Formula  Method  Remark  Effective metal work function [eV]
TiW/ZrO2 stack, with 4.5 O/nm² at the interface  ML-r²SCAN  a learned potential made the glass; this method failed a lab check  3.81
Re3V/Al2O3 stack  ML-r²SCAN  a learned potential made the glass; this method failed a lab check  4.15